Ba3Br5F (space group Cmmm) was studied in ML-r2SCAN+rVV10 shifted to the HSE06 gap, where its α_direct at λ = 589 nm equals 0.0 per μm.